Formula  Space group  System  Method  Ionization potential [eV]
magnesium beryllium oxide (MgBeO2)  R-3m  (01-12)-oriented surface, from the bulk band edges  ML-r²SCAN  6.16